compound; symmetry; case; functional; remark; result
amorphous Sc95Y5 oxynitride with 48% N; -; -; ML-r2SCAN with HSE06's shift; "a learned potential made the glass; this method failed a lab check"; predicted Tauc gap 3.24 eV
orthorhombic Au5 Pd6 Sb1; Immm; -; ML-r²SCAN; -; plasma frequency 4.87 eV
zirconium aluminum hafnium oxynitride glass (Zr0.48Al0.31Hf0.21O0.866N0.653); -; -; ML-r2SCAN+rVV10; a learned potential made the glass; formation energy -2.65 eV/atom
Cu0.73H0.27 glass (2.206 g/cm3); -; -; ML-r2SCAN+rVV10; a learned potential made the glass; formation energy 0.24 eV/atom
tetragonal Ca1 F8 Sr3; I4/mmm; (301) face; ML-r²SCAN; -; ionization energy 7.86 eV
hexagonal Ga (elemental gallium); P6_3/mmc; single calcium impurity atom; ML-r²SCAN; -; heat of solution from its element -0.69 eV
Si0.7Ti0.3O2 gate dielectric on 1L-WS2; -; -; ML-r2SCAN with hybrid band edges; "a learned potential made the glass; this method failed a lab check"; electron barrier 1.16 eV
orthorhombic Bi4 Sr3 Ti1; Cmmm; -; ML-r2SCAN, quasi-harmonic to first order; -; mean linear thermal expansion at 300 K by r2SCAN 16.3 10⁻⁶/K
PtSn on top of c-BN (001); -; -; ML-r2SCAN with HSE06 band edges; this method failed a lab check; electron barrier 3.35 eV
orthorhombic Sc3 Zr1; Pmm2; (Zr_Sc + Sc_Zr) defect complex, charge: 0; ML-r²SCAN; -; energy to exchange two nearby atoms 0.17 eV
CaGa2S4; Fddd; Ca on Ga's site, in the growth that favours it most; ML-r2SCAN with HSE06 band edges; further charges may be stable; formation energy with Fermi level in mid gap 1.32 eV
amorphous Sb10Se64Te26; -; -; ML-r2SCAN+rVV10; a learned potential made the glass; density 4.98 g/cm³
R-3m RbNdSe2(0001) on Fm-3m KBr(110); -; -; ML-r2SCAN+rVV10 with HSE06 band edges; 4f levels left out; valence offset (film less substrate) 2.92 eV
orthorhombic Cu1 S1 Sr1 Te2 Y1; Cmcm; temperature: 300; ML-r2SCAN+rVV10; -; mean lattice thermal conductivity with one isotope of each element at 300 K by the Boltzmann equation in r2SCAN 2.09 W/(m K)
tetragonal Co1 Si1 Ta4; P4/nbm; (101) face; ML-r²SCAN; -; work function 4.17 eV
interface of SrZr0.25Sn0.75O3 with Sr0.5Pb0.5SnO3, (001) orientation, at the in-plane lattice constant of SrSnO3; -; -; an ML model of a dielectric-dependent hybrid + SOC; this method failed a lab check; electron barrier from the first layer into the second -1.09 eV
orthorhombic Be1 Mg1 Te2; Pna2_1; nickel substitutional on magnesium (Ni_Mg); ML-HSE; further charges may be stable; transition level above valence band (0/-1) 1.50 eV
silicon tantalum oxynitride glass (Si0.91Ta0.09O1.109N0.624); -; -; an ML model of a learned potential; -; density 3.16 g/cm³
cubic O4 Th3 Y1; Pm-3m; -; ML-GGA-PBEsol; -; phonon-limited resistivity at 300 K 20.2 μΩ cm
La2SiO; C2/c; (301) surface; ML-r²SCAN; -; work function 2.67 eV
monoclinic Br4 O1 Tl1 V1; C2; -; ML-r2SCAN+rVV10; -; shear modulus 8.5 GPa
monoclinic C6H12FScO3; P2_1; -; ML-r2SCAN+rVV10; -; mean electron mass 14.1 m_e
triclinic Ge2 N20 Si3 Sr20; P-1; neutral nitrogen vacancy (V_N), nitrogen chemical potential at its upper limit; ML-r²SCAN; -; defect formation energy 1.49 eV
cubic OsSi (osmium monosilicide); P2_13; -; ML-HSE; -; electronic permittivity 17.8
triclinic As2 Co1 N2 O12 Pb1; P-1; -; ML-r2SCAN+rVV10; -; bulk modulus 45.8 GPa
ScPt3 on BP(110); -; -; ML-r2SCAN with HSE06 band edges; this method failed a lab check; electron barrier 1.27 eV
monoclinic As6 Cu17 O32; Pc; neutral oxygen vacancy (V_O), oxygen chemical potential at its upper limit; ML-r2SCAN+U; -; defect formation energy 1.47 eV
tetragonal Ca1 Co2 Rh8 U1 Zn4; P4/mmm; -; ML-r²SCAN; -; energy of formation -0.39 eV/atom
tetragonal Sb1 Zr3; P4_2/n; (201) face; ML-r2SCAN+rVV10; -; surface energy 1.78 J/m2
triclinic Ba3 Ca3 O12 W2; P1; -; ML-r²SCAN; without LO-TO splitting; top optical phonon 832 cm-1
interface of InGaAs (31.25% In) with AlGaSb (62.5% Al), (001) orientation, at the in-plane lattice constant of InP; -; -; ML-HSE06 + SOC; this method failed a lab check; hole barrier from the first layer into the second -0.52 eV
orthorhombic Be1 Se2 Zn1; Pmn2_1; selenium on the zinc site (Se_Zn); ML-r2SCAN+rVV10 with HSE06 band edges; further charges may be stable; transition level above valence band (0/-1) 1.80 eV